# Approximate values from a learned model for possibly hypothetical materials (not simulated directly)

formula & theory & remark & result \\
\hline
In0.75Al0.25Sb/InAs0.4375P0.5625 heterostructure, pseudomorphic on InAs0.1875P0.8125(001) & ML-HSE06+SOC & this method failed a lab check & ΔE_v (In0.75Al0.25Sb relative to InAs0.4375P0.5625) 1.1 eV \\
GaAs0.3125Sb0.6875/In0.5625Ga0.4375P on InP(001) & ML-HSE06+SOC & this method failed a lab check & ΔE_v (GaAs0.3125Sb0.6875 relative to In0.5625Ga0.4375P) 0.8 eV \\
CdSe/GaAs0.6875Sb0.3125 heterostructure, pseudomorphic on InP(001) & ML-HSE06+SOC & this method failed a lab check & ΔE_v (CdSe relative to GaAs0.6875Sb0.3125) -1.1 eV \\
In0.3125Al0.6875As0.6875Sb0.3125/Hg0.25Cd0.1875Mg0.5625S0.75Te0.25 heterostructure, pseudomorphic on InP(001) & ML-HSE06+SOC & this method failed a lab check & ΔE_v (In0.3125Al0.6875As0.6875Sb0.3125 relative to Hg0.25Cd0.1875Mg0.5625S0.75Te0.25) 1.0 eV \\
In0.125Ga0.875As/Al0.625Ga0.375As heterostructure, pseudomorphic on GaAs0.5P0.5(001) & ML-HSE06+SOC & this method failed a lab check & ΔE_v (In0.125Ga0.875As relative to Al0.625Ga0.375As) 0.4 eV \\
Hg0.4375Mg0.5625Se/In0.0625Al0.9375As heterostructure, pseudomorphic on GaSb(001) & ML-HSE06+SOC & this method failed a lab check & ΔE_v (Hg0.4375Mg0.5625Se relative to In0.0625Al0.9375As) -0.7 eV \\
In0.625Al0.375As0.6875Sb0.3125/In0.6875Al0.3125As heterostructure, pseudomorphic on GaAs(110) & ML-HSE06+SOC & this method failed a lab check & ΔE_v (In0.625Al0.375As0.6875Sb0.3125 relative to In0.6875Al0.3125As) 0.5 eV \\
GaAs/Al0.0625Ga0.9375As0.125Sb0.875 heterostructure, pseudomorphic on GaSb(001) & ML-HSE06+SOC & this method failed a lab check & ΔE_v (GaAs relative to Al0.0625Ga0.9375As0.125Sb0.875) -0.2 eV \\
ZnTe/In0.8125Ga0.1875As0.25P0.75 heterostructure, pseudomorphic on InP(001) & ML-HSE06+SOC & this method failed a lab check & ΔE_v (ZnTe relative to In0.8125Ga0.1875As0.25P0.75) 0.4 eV \\
In0.625Ga0.375Sb/In0.875Al0.125As on InP(001) & ML-HSE06+SOC & this method failed a lab check & ΔE_v (In0.625Ga0.375Sb relative to In0.875Al0.125As) 1.0 eV \\
In0.25Ga0.75As/In0.375Ga0.625P on AlAs0.875Sb0.125(001) & ML-HSE06+SOC & this method failed a lab check & ΔE_v (In0.25Ga0.75As relative to In0.375Ga0.625P) 0.4 eV \\
AlAs0.5Sb0.5/In0.625Ga0.375P heterostructure, pseudomorphic on InP(110) & ML-HSE06+SOC & this method failed a lab check & ΔE_v (AlAs0.5Sb0.5 relative to In0.625Ga0.375P) 0.3 eV \\
In0.125Ga0.875N/In0.1875Al0.25Ga0.5625N heterostructure, pseudomorphic on Mg0.125Zn0.875O(0001) & ML-HSE06+SOC & this method failed a lab check & ΔE_v (In0.125Ga0.875N relative to In0.1875Al0.25Ga0.5625N) 0.1 eV \\
Si0.34375Ge0.65625/Si0.9375Sn0.0625 heterostructure, pseudomorphic on Si(001) & ML-HSE06+SOC & this method failed a lab check & ΔE_v (Si0.34375Ge0.65625 relative to Si0.9375Sn0.0625) 0.4 eV \\
CdS0.625Te0.375/CdS0.4375Se0.5625 heterostructure, pseudomorphic on InP(110) & ML-HSE06+SOC & this method failed a lab check & ΔE_v (CdS0.625Te0.375 relative to CdS0.4375Se0.5625) 0.6 eV \\
In0.125Al0.875N/Al0.875Ga0.125N heterostructure, pseudomorphic on AlN(0001) & ML-HSE06+SOC & this method failed a lab check & ΔE_v (In0.125Al0.875N relative to Al0.875Ga0.125N) 0.3 eV \\
In0.3125Ga0.6875As0.125Sb0.875/In0.25Ga0.75Sb heterostructure, pseudomorphic on In0.25Ga0.75As(001) & ML-HSE06+SOC & this method failed a lab check & ΔE_v (In0.3125Ga0.6875As0.125Sb0.875 relative to In0.25Ga0.75Sb) -0.1 eV \\
GaAs0.0625Sb0.9375/Zn0.375Mg0.625Se on GaSb(001) & ML-HSE06+SOC & this method failed a lab check & ΔE_v (GaAs0.0625Sb0.9375 relative to Zn0.375Mg0.625Se) 1.9 eV \\
Zn0.5Cd0.5Se/In0.375Al0.625As0.75P0.25 heterostructure, pseudomorphic on InP(001) & ML-HSE06+SOC & this method failed a lab check & ΔE_v (Zn0.5Cd0.5Se relative to In0.375Al0.625As0.75P0.25) -0.6 eV \\
Al0.0625Ga0.9375As0.8125Sb0.1875/AlAs0.9375P0.0625 on In0.5Al0.5As(001) & ML-HSE06+SOC & this method failed a lab check & ΔE_v (Al0.0625Ga0.9375As0.8125Sb0.1875 relative to AlAs0.9375P0.0625) 0.7 eV \\
InAs/InAs0.625P0.375 heterostructure, pseudomorphic on GaAs(001) & ML-HSE06+SOC & this method failed a lab check & ΔE_v (InAs relative to InAs0.625P0.375) 0.2 eV \\
Ge0.96875Sn0.03125/GaAs0.3125P0.6875 heterostructure, pseudomorphic on GaAs(001) & ML-HSE06+SOC & this method failed a lab check & ΔE_v (Ge0.96875Sn0.03125 relative to GaAs0.3125P0.6875) 0.8 eV \\
GaAs/In0.75Al0.1875Ga0.0625As heterostructure, pseudomorphic on GaAs(001) & ML-HSE06+SOC & this method failed a lab check & ΔE_v (GaAs relative to In0.75Al0.1875Ga0.0625As) -0.2 eV \\
In0.5Al0.1875Ga0.3125As/In0.0625Al0.3125Ga0.625As heterostructure, pseudomorphic on GaAs0.9375Sb0.0625(001) & ML-HSE06+SOC & this method failed a lab check & ΔE_v (In0.5Al0.1875Ga0.3125As relative to In0.0625Al0.3125Ga0.625As) 0.2 eV \\